Q: What does ML-r2SCAN+U give for MnScInF6 in P312, trigonal?
A: The hole effective mass in the ab plane is 2.29 m_e.

Q: What does ML-r²SCAN give for ZnFe6Co in I4/mmm?
A: The saturation magnetization is 2.164 T.

Task: estimate the ML-r²SCAN result for HfTaCo in Ima2, orthorhombic.
Answer: lowest plasma frequency ωp 2.37 eV

Task: estimate the ML-r²SCAN result for Al2Pd3Zn2 in C2/m, monoclinic.
Answer: 450 nm reflectance 45.2 %

Q: What does ML-r²SCAN give for CsVBi2O7 in C2, monoclinic (T/K = 300)?
A: The lattice thermal conductivity along the c axis is 0.94 W/mK.

Task: estimate the ML-r²SCAN result for Sr6SnO8 in Fm-3m, cubic.
Answer: αe 2.08

Q: What does ML-r2SCAN with HSE06 band edges give for a Ti-on-Ta substitution (Ti_{Ta}) in BiTa7O19 in P-6c2, hexagonal (in the growth environment that most promotes this defect) (remark: further charges may be stable)?
A: The ΔEf(q = 0) with the Fermi energy at the VBM is 1.73 eV.

Task: estimate the ML-r²SCAN result for Ca3V2Cu2P4 in P-3m1.
Answer: magnetization M 0.001 μB/atom

Task: estimate the ML-r²SCAN result for V3AlCo in Cmcm, orthorhombic.
Answer: F_vib including zero-point energy at 200 K 33.1 meV per atom

Task: estimate the ML-r²SCAN result for Bi3Ga5O12 in Ia-3d.
Answer: elastic modulus c12 114 GPa

Task: estimate the ML-r²SCAN result for LiLu(SO4)2 in R-3, rhombohedral.
Answer: ab-plane effective electron mass 1.16 m_e

Task: estimate the ML-r²SCAN result for lanthanum sulphate in R-3c, rhombohedral.
Answer: hole eff. mass (c direction) 8.2 m_e

Task: estimate the ML-r²SCAN result for HfTa2AlB8 in P6/mmm.
Answer: theoretical density 9.8 g/cc

Task: estimate the ML-r²SCAN result for PrBiN2 in Cmme.
Answer: ε2 at 0.75 eV excluding the intraband (Drude) term 8.3

Q: What does ML-r²SCAN give for CaMgGe3 in Pm-3n, cubic?
A: The B/G is 3.43.

Task: estimate the ML-r²SCAN result for Co4IrP10 in R3m, rhombohedral.
Answer: lowest plasma frequency ωp 2.29 eV

Q: What does ML-r²SCAN give for BaSrAl in I4mm, tetragonal?
A: The Fermi velocity vF (rms) is 4.54 ×10⁵ m/s.

Task: estimate the ML-r²SCAN result for ScPt4 in I4/mmm, tetragonal.
Answer: maximum Drude plasma frequency 4.86 eV

Q: What does ML-r²SCAN give for Nb6In3Co6Ir11 in Amm2, orthorhombic?
A: The Young's modulus of elasticity is 279 GPa.

Q: What does ML-r2SCAN+rVV10 shifted to the HSE06 gap give for BaIn6Te10 in C2, monoclinic?
A: The ideal solar cell efficiency for a 0.5 μm thick absorber with direct absorption only is 24.2 %.

Task: estimate the ML-r²SCAN result for Ti2Au9P in P4/mmm, tetragonal.
Answer: C_abs/V of a small sphere in water (700–1350 nm) 4.44 μm²/μm³

Q: What does ML-r2SCAN+U give for Hf3O4 in Fmm2, orthorhombic?
A: The bulk modulus −V(∂P/∂V) is 213 GPa.

Q: What does ML-r2SCAN+U give for Ba3Fe9Cu14B7O41 in P-1, triclinic?
A: The volume scaling exponent of the magnetic moment is 0.10.

Task: estimate the ML-r²SCAN result for TiFe3Cu2Ir6Rh12 in Pm, monoclinic.
Answer: Poisson ratio (ν) 0.300